Task: estimate the ML-r2SCAN result for the (11-20) surface of Ba4Sb2O9 in P63/m.
Answer: E_vac − E_VBM 4.15 eV

Q: What does ML-r2SCAN give for the (210) surface of HfOS (hafnium oxysulfide) in P2_13?
A: The E_vac − E_VBM is 6.48 eV.

Q: What does ML-r2SCAN give for the (101) surface of SrCO3 (strontium carbonate) in Pnma?
A: The E_vac − E_VBM is 5.53 eV.

Q: What does ML-r2SCAN give for Cl1 F6 P1 Sr1 (11-20) in R3m?
A: The E_vac − E_VBM is 8.03 eV.

Q: What does ML-r2SCAN+rVV10 give for Ba1 Na1 P1 S4 (10-3) in P2_1/m?
A: The E_vac − E_VBM is 5.30 eV.

Q: What does ML-r2SCAN give for Ca2 O4 W1 (100) in P2_1/c?
A: The E_vac − E_VBM is 2.19 eV.

Q: What does ML-r2SCAN give for the (011) surface of InSI (indium thioiodide) in P2_1/c?
A: The E_vac − E_VBM is 6.54 eV.

Task: estimate the ML-r2SCAN result for the (31-2) surface of Y2PtZr2O8 in C2/m.
Answer: E_vac − E_VBM 5.05 eV

Task: estimate the ML-r2SCAN+rVV10 result for the (0001) surface of YGeTe3 in P-31c.
Answer: E_vac − E_VBM 6.02 eV

Task: estimate the ML-r2SCAN+rVV10 result for the (100) surface of PbSe (lead monoselenide) in Fm-3m.
Answer: E_vac − E_VBM 4.59 eV

Task: estimate the ML-r2SCAN+rVV10 result for the (11-1) surface of Ga2Te3 in P21/c.
Answer: E_vac − E_VBM 5.30 eV

Task: estimate the ML-r2SCAN+rVV10 result for Cu1 Pb1 Sc1 Te3 (10-11) in P3.
Answer: E_vac − E_VBM 4.79 eV

Task: estimate the ML-r2SCAN+U result for Cr2 K1 Mn1 O8 (10-2) in P-1.
Answer: E_vac − E_VBM 6.90 eV

Q: What does ML-r2SCAN give for the (10-1) surface of Na2CS3 (disodium trithiocarbonate) in C2/c?
A: The E_vac − E_VBM is 5.15 eV.

Q: What does ML-r2SCAN give for O5 Re1 Y2 (111) in P4/n?
A: The E_vac − E_VBM is 4.86 eV.

Task: estimate the ML-r2SCAN result for the (100) surface of RbBO2 (rubidium metaborate) in Pna2_1.
Answer: E_vac − E_VBM 4.05 eV

Q: What does ML-r2SCAN give for Hf1 Li3 S8 Y3 (10-14) in R-3m?
A: The E_vac − E_VBM is 5.60 eV.

Task: estimate the ML-r2SCAN result for Ge1 La1 O6 Sb1 (0001) in P-3c1.
Answer: E_vac − E_VBM 4.67 eV

Task: estimate the ML-r2SCAN result for Ba12 Cs6 Sb10 Te24 Th3 (10-11) in P-3.
Answer: E_vac − E_VBM 3.76 eV

Task: estimate the ML-r2SCAN result for the (10-1) surface of ZnSbF5 in P21/c.
Answer: E_vac − E_VBM 7.55 eV

Task: estimate the ML-r2SCAN+rVV10 result for Cs2 Ge1 S4 Zn1 (131) in Fddd.
Answer: E_vac − E_VBM 5.06 eV

Task: estimate the ML-r2SCAN result for Ca3 P4 Si1 (031) in Pnma.
Answer: E_vac − E_VBM 3.92 eV

Task: estimate the ML-r2SCAN result for the (001) surface of Cd3MgTe4 in I-42m.
Answer: E_vac − E_VBM 5.61 eV

Task: estimate the ML-r2SCAN result for Al3 Na3 O12 Te2 (110) in Ia-3d.
Answer: E_vac − E_VBM 5.51 eV

Task: estimate the ML-r2SCAN result for the (3-1-21) surface of BaCu6CdIn6O14 in R-3.
Answer: E_vac − E_VBM 4.58 eV

Q: What does ML-r2SCAN give for Ca2 Te1 Y4 (100) in I-42d?
A: The E_vac − E_VBM is 3.20 eV.

Q: What does ML-r2SCAN give for the (011) surface of Lu2O3 in Immm?
A: The E_vac − E_VBM is 5.93 eV.

Q: What does ML-r2SCAN give for Ca1 Hg1 Mn1 P2 (11-1) in P2_1/m?
A: The E_vac − E_VBM is 4.14 eV.

Task: estimate the ML-r2SCAN result for O6 S1 Y2 (013) in P2/c.
Answer: E_vac − E_VBM 6.92 eV

Q: What does ML-r2SCAN+rVV10 give for Ca2 Ga2 S3 Te2 (0001) in P-3m1?
A: The E_vac − E_VBM is 5.64 eV.

Task: estimate the ML-r2SCAN result for Cd1 O5 Ti2 (011) in P-1.
Answer: E_vac − E_VBM 7.19 eV

Task: estimate the ML-r2SCAN+rVV10 result for Bi1 O6 Y3 (102) in Pca2_1.
Answer: E_vac − E_VBM 4.68 eV